Estimated by a model fitted to DFT

[ML-predicted hybrid DFT (HSE06)] alpha-quartz SiO2, Zn–H defect pair (Zn(Si)–H(i)): E_b (positive if bound) for neutral defects = 6.09 eV
[estimated hybrid DFT (HSE06)] cubic BN, vacancy–F defect pair (Vac(B)–F(i)): E_b (positive if bound) for (Vac(B)-F(i))³⁻ formed from Vac(B)²⁻ + F(i)⁻ = 0.91 eV
[surrogate hybrid DFT (HSE06)] baddeleyite-type HfO2, P–Ni defect pair (P(Hf)–Ni(i)): E_b (positive if bound) for neutral defects = 1.39 eV
[surrogate hybrid DFT (HSE06)] diamond-cubic Ge [Fd-3m, no. 227], In–Zn defect pair (InGe–ZnGe): E_b (positive if bound) for neutral defects = 0.06 eV
[surrogate hybrid DFT (HSE06)] tetragonal SnO, C–Cu defect pair (CO–CuSn): E_b (positive if bound) for E_F = E_v + E_g/2 = 1.51 eV
[estimated hybrid DFT (HSE06)] zinc-blende AlAs [F-43m, no. 216], Mg–Na defect pair (MgAl–NaAl): E_b (positive if bound) for (Mg(Al)-Na(Al))³⁻ formed from Mg(Al)⁻ + Na(Al)²⁻ = -0.71 eV
[ML-estimated hybrid DFT (HSE06)] wurtzite AlN [P63mc, no. 186], Co–Fe defect pair (Co(i)–Fe(i)): E_b (positive if bound) for (Co(i)-Fe(i))⁻ formed from Co(i)⁻ + Fe(i)⁰ = 0.74 eV
[surrogate hybrid DFT (HSE06)] zinc-blende GaAs [F-43m], F on As's site next to Se on As's site: E_b (positive if bound) for neutral defects = 0.48 eV